Surrogate-model predictions for known or invented materials.

According to ML-HSE06, Bi$_4$LaGe$_4$O$_{18}$As [P-1, no. 2] has an E$_{form}$ of -1.6 eV per atom.